SbF3 [Pm-3m] | ML-r2SCAN+U | shear modulus: 18 GPa
Y4GeS3 [I4/mmm] | ML-r2SCAN+rVV10 | shear modulus: 60 GPa
Sr₂Co₂OSe₂F₂ [I4/mmm] | ML-r²SCAN | shear modulus: 41 GPa
Pt₃Hf₂SnS₁₂ [C2/m] | ML-r2SCAN+rVV10 | shear modulus: 24 GPa
RbK₂(CO₃)₂ [R3̄m] | ML-r²SCAN | shear modulus: 12 GPa
ErFe₄Al₉Si₆ [P4₂/nmc] | ML-r²SCAN | shear modulus: 109 GPa
Ca₂ScAlIn₂Se₈ [P4/nbm] | ML-r2SCAN+rVV10 | shear modulus: 20 GPa
CaPdMg [P4/nmm] | ML-r²SCAN | shear modulus: 22 GPa
Na₄BiCl₅ [Cmmm] | ML-r2SCAN+rVV10 | shear modulus: 13 GPa
Ca₂ZrRh₄Ge₃ [P4̄m2] | ML-r²SCAN | shear modulus: 41 GPa
HfMn₂CoNi₂₈ [P3̄m1] | ML-r²SCAN | shear modulus: 96 GPa
Sc₇ThN₈ [P4/mmm] | ML-r²SCAN | shear modulus: 143 GPa
AgHgInTe₃ [Cc] | ML-r2SCAN+rVV10 | shear modulus: 13 GPa
ordered TlI₁.₅Br₁.₅ [P1̄] | ML-r2SCAN+U+rVV10 | shear modulus: 5 GPa
ordered Cd₀.₂₅Zn₀.₇₅Se [Pmn2₁] | ML-HSE | shear modulus: 25 GPa
HgAu₂(CN)₄ [I4₁/acd] | ML-r²SCAN | shear modulus: 6 GPa
Sr₃La₂NiN₄ [F4̄3m] | ML-r²SCAN | shear modulus: 32 GPa
TaOsAlGe [P4/nmm] | ML-r²SCAN | shear modulus: 109 GPa
Ti₄B₂N [P3̄m1] | ML-r²SCAN | shear modulus: 115 GPa
Y₃Zn₅In₂Co₄ [P3̄m1] | ML-r²SCAN | shear modulus: 36 GPa
ZrNb₂MnGa₄ [Cmmm] | ML-r²SCAN | shear modulus: 74 GPa
Ca₂Mg₃Zn₄Sn₃N₃ [P4/mmm] | ML-r²SCAN | shear modulus: 42 GPa
Rh₅Au [C2/m] | ML-r²SCAN | shear modulus: 109 GPa
Cu2NiTiO4 [P2/c] | ML-r2SCAN+U | shear modulus: 51 GPa